Machine-learning estimates, not calculations

Calculations on the Lu–vacancy pair moving on the Rh sublattice in rhodium metal with ML-r2SCAN yield a migration barrier of 2.07 eV.

Calculations on diffusion of interstitial Ge in orthorhombic disilicon dinitride oxide (singly positive) with ML-estimated r2SCAN yield a migration barrier of 0.71 eV.

Calculations on substitutional Zn on the Ga site complexed with substitutional C on the Ga site in gallium antimonide with estimated HSE06 yield a binding energy (positive if they attract) (Fermi level at the conduction band's bottom) of 0.11 eV.

With surrogate r2SCAN, we obtain for diffusion of interstitial W in monoclinic zirconium dioxide (net charge +4) a migration barrier of 2.42 eV.

Calculations on a vanadium interstitial defect complexed with substitutional Zn on the Zr site in zircon (ZrSiO₄) with ML-estimated HSE06 (remark: shallow levels aren't counted) yield a transition level above valence band (0/-1) of 4.6 eV.

Calculations on Se migration by the interstitial mechanism in YOF [R-3m] (rhombohedral, charge 0) with ML-estimated r2SCAN yield a migration barrier of 1.39 eV.

With ML-HSE06, we obtain for substitutional Si on the La site complexed with substitutional Cl on the O site in hexagonal lanthana a binding energy (positive if they attract) (Fermi level at mid-gap) of 0.79 eV.

Calculations on the Re–vacancy pair moving on the Ga sublattice in β-gallium(III) oxide (doubly negative) with ML-predicted r2SCAN yield a migration barrier of 2.77 eV.

With ML-predicted HSE06, we obtain for interstitial Be next to interstitial Be in wurtzite GaN [P63mc] (remark: shallow levels aren't counted) a transition level above valence band (+4/+2) of 2.53 eV.

Calculations on Ba on Sn's site next to P on Sn's site in rutile SnO2 [P42/mnm] with ML-predicted HSE06 yield a binding energy (positive if they attract) (Ba_Sn(0) + P_Sn(+1) → Ba_Sn–P_Sn(+1)) of 1.35 eV.

With surrogate HSE06, we obtain for Al on Sc's site next to Cl on O's site in cubic Sc2O3 [Ia-3] a binding energy (positive if they attract) (Al_Sc(+1) + Cl_O(+2) → Al_Sc–Cl_O(+3)) of 0.9 eV.

With ML-estimated HSE06, we obtain for substitutional Sc on the Ga site complexed with substitutional C on the As site in gallium arsenide a binding energy (positive if they attract) (C_As(-1) + Sc_Ga(0) → C_As–Sc_Ga(-1)) of 0.19 eV.

With estimated HSE06, we obtain for Mg on C's site next to interstitial N in 4H-SiC [P63mc] a binding energy (positive if they attract) (Mg_C(+1) + N_i(+1) → Mg_C–N_i(+2)) of 2.06 eV.

With surrogate HSE06, we obtain for Li on Ti's site next to a vacancy of O in anatase TiO2 [I41/amd] (remark: shallow levels aren't counted) a transition level above valence band (+2/+1) of 1.14 eV.

Calculations on the Zn–vacancy pair moving on the N sublattice in rock-salt zirconium nitride with ML-predicted r2SCAN yield a migration barrier of 3.56 eV.

Calculations on substitutional Zn on the Si site complexed with substitutional Nb on the Si site in hafnon (hafnium silicate) with estimated HSE06 yield a binding energy (positive if they attract) (Nb_Si(+1) + Zn_Si(-1) → Nb_Si–Zn_Si(0)) of 0.59 eV.

Calculations on diffusion of interstitial Fe in β-silicon nitride (doubly positive) with ML-predicted HSE06 yield a migration barrier of 0.38 eV.

With ML-predicted HSE06, we obtain for the F–vacancy pair moving on the As sublattice in aluminum arsenide (singly negative) a migration barrier of 2.94 eV.

Calculations on substitutional Y on the W site complexed with substitutional O on the S site in tungstenite (tungsten disulfide) [P6₃/mmc, #194] with ML-estimated HSE06 yield a binding energy (positive if they attract) (O_S(0) + Y_W(-1) → O_S–Y_W(-1)) of 0.86 eV.

With ML-predicted HSE06, we obtain for Ca on Si's site next to Hf on Si's site in α-quartz SiO2 [P3221] a binding energy (positive if they attract) (Ca_Si(+2) + Hf_Si(0) → Ca_Si–Hf_Si(+2)) of 0.65 eV.

With ML-estimated HSE06, we obtain for the As–vacancy pair moving on the C sublattice in diamond-cubic carbon (singly negative) a migration barrier of 8.42 eV.

Calculations on a K interstitial defect complexed with substitutional Ti on the Zr site in ordered Hf₀.₅Zr₀.₅O₂ [Pc, #7] (an ordered alloy) with estimated HSE06 (remark: shallow levels aren't counted) yield a transition level above valence band (+1/0) of 3.52 eV.

Calculations on diffusion of interstitial Lu in germanium (triply positive) with estimated HSE06 yield a migration barrier of 1.46 eV.

Calculations on interstitial O complexed with a Cr interstitial defect in α-aluminum oxide with surrogate HSE06 (remark: shallow levels aren't counted) yield a transition level above valence band (+4/+3) of 0 eV.

Calculations on a N-on-B antisite defect complexed with substitutional Cd on the B site in h-boron nitride with estimated HSE06 yield a binding energy (positive if they attract) (Cd_B(-1) + N_B(+1) → Cd_B–N_B(0)) of 2.17 eV.

Calculations on a Co interstitial defect complexed with a Cl interstitial defect in copper(I) oxide [Pn3̄m, #224] with estimated HSE06 yield a binding energy (positive if they attract) (Cl_i(-1) + Co_i(+1) → Cl_i–Co_i(0)) of 0.9 eV.

With ML-predicted HSE06, we obtain for substitutional Se on the Ge site complexed with substitutional Pd on the Ge site in zinc-blende Si₀.₅Ge₀.₅ [F4̄3m, #216] (an ordered alloy) (remark: shallow levels aren't counted) a transition level above valence band (+2/+1) of 0.13 eV.

With ML-HSE06, we obtain for Ba on Hf's site next to Se on O's site in HfO2 [Pca21] (remark: shallow levels aren't counted) a transition level above valence band (0/-2) of 2.4 eV.

Calculations on a H interstitial defect complexed with substitutional Fe on the Al site in aluminum nitride with surrogate HSE06 (remark: shallow levels aren't counted) yield a transition level below conduction band (0/-1) of 1.43 eV.

Calculations on Ge on Si's site next to interstitial Cl in diamond cubic Si [Fd-3m] with estimated HSE06 yield a binding energy (positive if they attract) (Ge_Si(0) + Cl_i(0) → Ge_Si–Cl_i(0)) of -0.05 eV.

Calculations on the N–vacancy pair moving on the F sublattice in fluorite-type calcium fluoride (singly negative) with ML-estimated r2SCAN yield a migration barrier of 1.42 eV.

With surrogate HSE06, we obtain for a F interstitial defect complexed with substitutional N on the O site in argutite (germania) a binding energy (positive if they attract) (N_O(-1) + F_i(-1) → N_O–F_i(-2)) of -0.24 eV.